{"formula": "BaCa2MnPHF4", "sg": "R3m", "xc": "ML-r²SCAN with spin–orbit coupling", "spin-splitting energy ΔE (VB) [meV]": 0.2}
{"formula": "Zr2InN(0001) on SnTe(110)", "xc": "ML-r²SCAN+rVV10", "shortest interatomic distance across the interface [Å]": 2.8}
{"formula": "BiCrF6", "sg": "P4_12_12", "xc": "ML-HSE06 hybrid DFT", "predicted band gap including spin-orbit coupling [eV]": 4.6}
{"formula": "LaTlOTe", "sg": "P4/nmm", "xc": "ML-GW (G0W0 from r²SCAN)", "predicted minimum direct energy gap [eV]": 2.1}
{"formula": "Mg2Sc9Fe6Ag8", "sg": "P4/mmm", "xc": "ML-r2SCAN meta-GGA", "unscreened intraband plasma energy [eV]": 3.4}
{"formula": "Mg7Ir4O15", "sg": "P2_1", "xc": "ML-r2SCAN meta-GGA", "κ_L,min [W/m-K]": 1.5}
{"formula": "LaV3", "sg": "Pm-3m", "xc": "ML-r2SCAN meta-GGA", "reflectivity for light of wavelength 550 nm [%]": 59}
{"formula": "Cu2RuO4", "sg": "P-3", "xc": "ML-r2SCAN meta-GGA", "elastic tensor component C33 [GPa]": 218}
{"formula": "Ba2O(O2)", "sg": "P4/nmm", "xc": "ML-r2SCAN meta-GGA", "phonon cut-off frequency ν_max [cm-1]": 857}
{"formula": "KNaZn2O3", "sg": "P4_2/mnm", "xc": "ML-r²SCAN with spin–orbit coupling", "spin-splitting energy ΔE (VB) [meV]": 0.0}
{"formula": "Li2CoP2O7", "sg": "Imma", "case": "at a temperature of 300 K", "xc": "ML-r2SCAN meta-GGA", "lattice thermal conductivity of a polycrystal with 100 nm grains [W/m-K]": 3.2}
{"formula": "AgAuTa2S4", "sg": "P-3m1", "xc": "ML-r2SCAN meta-GGA", "mean imaginary part of the interband dielectric function from 800 to 2500 nm": 6}
{"formula": "V2Ti4Ni3", "sg": "C2/m", "xc": "ML-r2SCAN meta-GGA", "spin polarization P of the electric current [%]": -4}
{"formula": "Sr2Mg2Al4FeNi5Ag8", "sg": "P-6m2", "xc": "ML-r2SCAN meta-GGA", "mean imaginary part of the interband dielectric function from 800 to 2500 nm": 44}
{"formula": "Sc2InSe4", "sg": "C2/m", "xc": "ML-r²SCAN+rVV10", "average speed of sound [km/s]": 2.5}
{"formula": "Y2Co4SbBi3", "sg": "P-4m2", "xc": "ML-r2SCAN meta-GGA", "volume scaling exponent of the magnetic moment": 1.8}
{"formula": "Mg2Cu5Pd10Au3", "sg": "R-3m", "xc": "ML-r2SCAN meta-GGA", "predicted band gap including spin-orbit coupling [eV]": 0.0}
{"formula": "Mn3GeO5", "sg": "P2_1", "case": "vanadium atom occupying a Ge lattice site", "xc": "ML-r²SCAN, against HSE06's band edges", "ionisation energy of the defect's deepest level with respect to the closer band edge [eV]": 0.9}
{"formula": "HgZn3O4", "sg": "P-43m", "case": "Cr on Zn's site, in the growth that favours it most", "xc": "ML-r²SCAN+rVV10 with HSE06 band edges", "remark": "further charges may be stable", "formation energy in the +2 charge state with the Fermi level at the valence band maximum [eV]": -0.9}
{"formula": "EuRhRb3", "sg": "I4mm", "xc": "ML-r2SCAN meta-GGA", "volume scaling exponent of the magnetic moment": -0.1}
{"formula": "Ti2PdIn", "sg": "P4/mmm", "xc": "ML-r2SCAN meta-GGA", "imaginary part of the interband dielectric function at 2 eV": 16}
{"formula": "Lu2MnVH4O2", "sg": "P2_1/m", "xc": "ML-r²SCAN+U shifted to the HSE06 gap", "birefringence in the long-wavelength limit": 0.27}
{"formula": "VO2", "sg": "P4_2/mnm", "xc": "ML-r²SCAN+U shifted to the HSE06 gap", "RI at 589 nm": 3.3}
{"formula": "KMgAsO4", "sg": "Pc", "xc": "ML-r2SCAN meta-GGA", "wavenumber of the most intense infrared band [cm-1]": 848}